Surrogate-model predictions

compound; symmetry; case; functional; result
zinc-blende ZnS; -; interstitial Li atoms in the +1 charge state; ML-predicted r2SCAN; activation energy for migration 0.58 eV
CdTe; F-43m; interstitial La [+3], zinc-blende; ML-predicted HSE06; migration enthalpy 1.17 eV
BN; -; vacancy-mediated Cl_N (V_N partner), q = +3, hexagonal; ML-r2SCAN; kinetic barrier to long-range diffusion 5.52 eV
Ge; Fd-3m; interstitial tantalum diffusion, diamond-cubic, charge +3; surrogate HSE06; hopping barrier for long-range diffusion 1.47 eV
TiO2; I41/amd; interstitial F atoms [-1], anatase; ML-predicted r2SCAN; migration barrier 0.55 eV
HfZrO4; Pc; diffusing B interstitials in the +1 charge state, ordered ferroelectric; surrogate HSE06; migration barrier 1.3 eV
NiSi2; -; vacancy-mediated Ru_Si (V_Si partner), fluorite-type; ML-r2SCAN; migration barrier 1.87 eV
GeO2; P3121; interstitial H diffusion, α-quartz, charge -1; ML-predicted r2SCAN; migration barrier 0.64 eV
AlN; P63mc; Sb(i) in charge state +1, wurtzite; ML-predicted r2SCAN; migration barrier 1.49 eV
ZnO; P63mc; vacancy-assisted Ga on O sites (with V_O) [+1], wurtzite; ML-estimated r2SCAN; migration barrier 2.17 eV
zinc-blende InP; -; Ga_P with a neighbouring V_P, q = -1; surrogate HSE06; migration energy 2.33 eV
GaP; F-43m; Hf migration by the interstitial mechanism, zinc-blende, charge +4; ML-predicted r2SCAN; long-range migration barrier 2.28 eV
TiN; Fm-3m; Zn migration by the vacancy mechanism, rock-salt, on N's site, paired with a vacancy of N; ML-estimated r2SCAN; rate-limiting migration barrier 3.54 eV
Y3Al5O12; -; Ga on O moving with a neighbouring V_O carrying total charge +1, garnet; estimated HSE06; migration barrier 2.52 eV
In2O3; Ia-3; migration of interstitial Mo, bixbyite, charge +1; ML-r2SCAN; migration barrier 1.41 eV
SnO2; P42/mnm; Fe migration by the interstitial mechanism, rutile, charge 0; estimated r2SCAN; migration energy 0.33 eV
NiSi; Pnma; selenium hopping via vacancies, orthorhombic, on Si's site, paired with a vacancy of Si; ML-r2SCAN; migration barrier 1.62 eV
SiC; P63mc; scandium migration by the vacancy mechanism, 4H, on C's site, paired with a vacancy of C, charge -2; ML-estimated HSE06; rate-limiting migration barrier 4.31 eV
Al2O3; R-3c; Nb on interstitial sites in charge state +2, corundum; ML-estimated HSE06; hopping barrier for long-range diffusion 3.04 eV
InGaAs2; P-4m2; Fe on interstitial sites [0], ordered zinc-blende; ML-HSE06; kinetic barrier to long-range diffusion 0.32 eV
C; Fd-3m; Hf on C moving with a neighbouring V_C in charge state -2, diamond-cubic; ML-estimated r2SCAN; migration barrier 8.87 eV
wurtzite GaN; -; interstitial H atom in charge state -1; ML-estimated HSE06; migration barrier 1.59 eV
LiTaO3; R3c; W(i)(0), rhombohedral; surrogate HSE06; hopping barrier for long-range diffusion 1.77 eV
rhombohedral YOF; -; -1 state of Ta_Y with a neighbouring V_Y; ML-predicted r2SCAN; rate-limiting migration barrier 3.51 eV